Estimated by a model fitted to DFT

Within surrogate HSE06, Ge on Sr's site next to Nb on Ti's site in antiferrodistortive SrTiO3 is found to have a complex binding energy with E_F at the host's own trapped hole's level of 0.03 eV. Vacancy-assisted Si on Cd sites (with V_Cd) [0] in CdTe (F-43m) (zinc-blende) was studied in ML-predicted r2SCAN, where its energy barrier for diffusion (excluding formation) equals 1.91 eV. Within ML-predicted HSE06, an interstitial Na atom and a single Al atom replacing Ga on neighbouring sites in β-Ga2O3 (C2/m) is found to have a binding energy when E_F lies at the conduction band's bottom of 0.03 eV. Within ML-HSE06, the nearest-neighbour configuration of the Zn_La substitutional defect and the P_O substitutional defect in hexagonal La2O3 (P-3m1) (remark: shallow levels aren't counted) is found to have a 0/-2 thermodynamic level (from VBM) of 2.94 eV. A nearest-neighbor pair of a S_O substitution and C substituting for O in rutile (TiO2) was studied in estimated HSE06 (remark: shallow levels aren't counted), where its energy of the 0/-2 transition above the valence band top equals 2.93 eV. A complex of gallium in place of one indium atom and a vacant indium site in bixbyite In2O3 (Ia-3) was studied in ML-predicted HSE06 (remark: shallow levels aren't counted), where its transition level above valence band (+1/0) equals 0.94 eV. The nearest-neighbour configuration of the Si interstitial and substitutional N on the Si site in silicon was studied in surrogate HSE06 (remark: shallow levels aren't counted), where its transition level above valence band (+1/-1) equals 0.66 eV. A nearest-neighbor pair of a Na atom at an interstitial site and N on the O site in monoclinic HfO2 (P21/c) was studied in ML-HSE06 (remark: shallow levels aren't counted), where its energy of the +5/+3 transition above the valence band top equals 1.22 eV. Within ML-predicted HSE06, O on Mg's site next to interstitial Ni in B1 MgO (remark: shallow levels aren't counted) is found to have a transition level above valence band (+4/+3) of 0.94 eV. Within ML-HSE06, Sr at a site normally held by Si as a nearest neighbour of one O atom in an interstitial position in α-quartz SiO2 (P3221) (remark: shallow levels aren't counted) is found to have an energy of the +1/0 transition above the valence band top of 1.4 eV. The +1 state of interstitially diffusing Sb in HfSiO4 (zircon-type) was studied in surrogate HSE06, where its migration barrier equals 0.64 eV. Within ML-HSE06, the nearest-neighbour configuration of one Cl atom in an interstitial position and N at an interstitial site in θ-Al2O3 is found to have a binding energy with the Fermi level at mid-gap of 1.12 eV. Within ML-r2SCAN, Sn interstitial with charge 0 in AlAs (zinc-blende) is found to have a rate-limiting migration barrier of 1.01 eV. Within surrogate HSE06, a Cr_i interstitial paired with an O_i interstitial in zinc-blende GaP (F-43m) is found to have a binding energy for Cr_i(+2) + O_i(0) → Cr_i–O_i(+2) of 0.52 eV. Hf substituting for Ga adjacent to one F atom in an interstitial position in InGaZnO4 (P2/m) (an ordered alloy) was studied in ML-HSE06, where its binding energy associated with Hf_Ga(+1) + F_i(0) → Hf_Ga–F_i(+1) equals 0.46 eV. P at a S site beside a B_Mo substitution in bulk 2H-MoS2 was studied in ML-estimated HSE06 (remark: shallow levels aren't counted), where its -1/-2 level, VBM-referenced equals 0.94 eV.